Output of a DFT surrogate for possibly hypothetical materials (not simulated directly)

According to ML-r²SCAN+rVV10, melt-quenched amorphous 78ZnO·12.2Ga₂O₃·5.5Al₂O₃·4.3In₂O₃ (remark: a learned potential made the glass) has a material density of 5.3 g/cm^3. At the ML-DFT-r2SCAN level, the yttrium magnesium manganese carbide Y₂MgMnC (space group P4/mmm) shows a Drude plasma energy ħΩ_p of 2.5 eV. At the ML-r²SCAN+rVV10 level, melt-quenched amorphous Al₀.₇₁Si₀.₂₉O₀.₈₄N₀.₅₃₇ (remark: a learned potential made the glass) shows an E of 181 GPa. At the ML-DFT-r2SCAN level, a (100) slab of Ba-Ni-Al-Zn compound Ba₂NiAlZn₂ (space group Fmmm) shows a surface formation energy of 0.6 J m⁻². At the ML-DFT-HSE06 level, Tl3Fe2Cl9 (space group P-3m1) shows a predicted band gap Eg of 2.7 eV. At the ML-HSE06 with spin–orbit coupling level, the GaAs₀.₁₂₅P₀.₆₂₅Sb₀.₂₅/In₀.₃₁₂₅Al₀.₀₆₂₅Ga₀.₆₂₅P interface (substrate: GaAs(001)) (remark: this method failed a lab check) shows a valence band offset of GaAs₀.₁₂₅P₀.₆₂₅Sb₀.₂₅ with respect to In₀.₃₁₂₅Al₀.₀₆₂₅Ga₀.₆₂₅P of 0.5 eV. According to ML-DFT-HSE06, Sr₃PH₃C₆N₆ (space group Amm2) has an electronic contribution to the dielectric constant of 3.3. According to ML-r²SCAN with HSE06 band edges, VSi₂ in contact with ZnS(110) (remark: this method failed a lab check) has an n-type Schottky barrier of 1.4 eV. According to ML-r²SCAN+rVV10, melt-quenched amorphous 62ZrO₂·31SrO·7Ta₂O₅ (remark: a learned potential made the glass) has an E of 99 GPa. According to ML-DFT-r2SCAN, a (112̄0) slab of Dy-Pt-Ga compound DyPt₂Ga₂ (space group P3̄m1) has a work function φ of 4.2 eV. According to ML-r²SCAN+rVV10 with HSE06 band edges, Fe(110) on SiC(110) (zinc blende structure) has an n-type Schottky barrier of 0.5 eV. According to ML-DFT-r2SCAN, YC₂ in contact with AlP(001) has a specific interfacial energy of 0.0 J m⁻². At the ML-DFT-r2SCAN level, BaMgGa₂Pd₅C₅ (space group P1̄) shows a formation enthalpy of -0.3 eV/atom. According to an ML model of a dielectric-dependent hybrid with spin–orbit coupling, Sr0.5Ca0.5Zr0.5Ti0.5O3/Sr0.5Ca0.5SnO3 on BiAl0.75Ga0.25O3(001) (remark: this method failed a lab check) has a valence band offset of Sr₀.₅Ca₀.₅Zr₀.₅Ti₀.₅O₃ with respect to Sr₀.₅Ca₀.₅SnO₃ of 0.6 eV. According to ML-r²SCAN+rVV10, Ni2Pt4I (space group C2) has a bulk modulus B of 87 GPa. According to ML-DFT-HSE06, a (530) slab of lithium actinium indium sulfide LiAc₂InS₅ (space group Cmc2₁) (from the bulk band edges) has an ionisation energy of 6.0 eV.